Estimated by a model fitted to DFT

| Formula | Method | Remark | Result |
|---|---|---|---|
| Ni(001) on MoO2(100) (tugarinovite structure) | surrogate r2SCAN+rVV10 | this method has passed no lab check, and failed one on pairs that react | work of interfacial separation per unit area 2.3 J/m² |
| Pt3Sn(111) on TiO2(100) (rutile structure) | surrogate r2SCAN+rVV10 | this method failed a lab check: a work of adhesion's change between two substrates | work of interfacial separation per unit area 0.55 J/m² |
| orthorhombic BaAg2(112) on a tetragonal Mo3B2(100) substrate | surrogate r2SCAN+rVV10 | - | interface separation energy 2.15 J/m² |
| cubic ZnS(100) on a rock-salt TbN(100) substrate | surrogate r2SCAN+rVV10 | - | interface separation energy 1.11 J/m² |
| L21 Co2FeAl(100) on a cubic C(100) substrate | surrogate r2SCAN+rVV10 | this method failed a lab check: work of separation | interface separation energy 5.8 J/m² |
| orthorhombic ScGe(001) on a hexagonal GaN(10-10) substrate | surrogate r2SCAN+rVV10 | this method failed a lab check: work of separation | interface separation energy 2.07 J/m² |
| rhombohedral InSe(0001) on an antifluorite Be2C(111) substrate | surrogate r2SCAN+rVV10 | - | interface separation energy 0.32 J/m² |
| Cmcm Sr2Ta2O7(010) on Pm-3m KZnF3(100) | surrogate r2SCAN+rVV10 | - | interface separation energy 1.03 J/m² |